Estimated by a model fitted to DFT

Task: estimate the estimated HSE06 result for a C interstitial beside Al on the Ga site in beta-Ga2O3 [C2/m].
Answer: complex binding energy for total charge +2 0.07 eV

Task: estimate the surrogate HSE06 result for Si on O's site next to interstitial Li in baddeleyite-type HfO2.
Answer: pair binding energy at total charge 0 0.64 eV